compound, space group, theory, lowest free-carrier plasma energy [eV]
La₆Ge₃TeSe₂, #12, ML-r²SCAN+rVV10, 1.02